β-AlIn0.5Ga0.5O3/β-AlIn0.25Ga0.75O3 on β-Al0.75Ga1.25O3(001) by an ML model of a dielectric-dependent hybrid with spin–orbit coupling (remark: this method failed a lab check) => conduction band offset (β-AlIn0.25Ga0.75O3 relative to β-AlIn0.5Ga0.5O3) 0.48 eV
CaxPb1−xGeO3 (x = 0.5)–SrZrO3 heterointerface on a (001) LaAlO3 substrate by an ML model of a dielectric-dependent hybrid with spin–orbit coupling (remark: this method failed a lab check) => conduction band offset (SrZrO3 relative to Ca0.5Pb0.5GeO3) 2.66 eV
β-Al0.75In0.5Ga0.75O3–β-(AlxGa1−x)2O3 (x = 0.75) heterointerface on a (010) β-Ga2O3 substrate by an ML model of a dielectric-dependent hybrid with spin–orbit coupling (remark: this method failed a lab check) => conduction band offset (β-Al1.5Ga0.5O3 relative to β-Al0.75In0.5Ga0.75O3) 1.52 eV
β-AlInxGa1−xO3 (x = 0.5)–β-(AlxGa1−x)2O3 (x = 0.25) heterointerface on a (010) β-Ga2O3 substrate by an ML model of a dielectric-dependent hybrid with spin–orbit coupling (remark: this method failed a lab check) => conduction band offset (β-Al0.5Ga1.5O3 relative to β-AlIn0.5Ga0.5O3) 0.44 eV
SrTiO3–SrxPb1−xZrO3 (x = 0.5) heterointerface on a (001) Ba0.5Ca0.5TiO3 substrate by an ML model of a dielectric-dependent hybrid with spin–orbit coupling (remark: this method failed a lab check) => conduction band offset (Sr0.5Pb0.5ZrO3 relative to SrTiO3) 1.32 eV
LaGaO3–SrSnO3 heterointerface on a (001) YGa0.25Lu0.75O3 substrate by an ML model of a dielectric-dependent hybrid with spin–orbit coupling (remark: this method failed a lab check) => conduction band offset (SrSnO3 relative to LaGaO3) -1.79 eV
Sr0.5Ca0.5HfO3/CaSnO3 on KTaO3(001) by an ML model of a dielectric-dependent hybrid with spin–orbit coupling (remark: this method failed a lab check) => conduction band offset (CaSnO3 relative to Sr0.5Ca0.5HfO3) -1.94 eV
PbZrxSn1−xO3 (x = 0.5)–Ca0.5Pb0.5Zr0.5Hf0.5O3 heterointerface on a (001) La0.5Bi0.5InO3 substrate by an ML model of a dielectric-dependent hybrid with spin–orbit coupling (remark: this method failed a lab check) => conduction band offset (Ca0.5Pb0.5Zr0.5Hf0.5O3 relative to PbZr0.5Sn0.5O3) 1.41 eV